Estimates, from a fitted model

Columns: ML-estimated energy gap [eV]; ML-estimated average volume per atom [Å³ per atom]; ML-estimated formation enthalpy [eV/atom]; ML-estimated Young's modulus [GPa]
AgBi(SbSe3)2 0.73 26 -0.23 38.7
barium thallium copper selenide (Ba4Tl5CuSe12) 1.10 30 -1.00 34.8
barium cobalt selenide (BaCo7Se8) 0.41 18.9 -0.55 79
europium sulfide (Eu4S7) 1.60 22 -2.04 84
Rb2SnCl5.63I0.37 3.47 30 -1.69 16.1
Lu0.9985Ce0.0015GaO3 4.61 12.0 -3.11 222
Ge0.92SeSn0.08 1.10 24 -0.29 42.4
CsPPb0.3Ba0.7S4 2.92 29 -1.24 25.5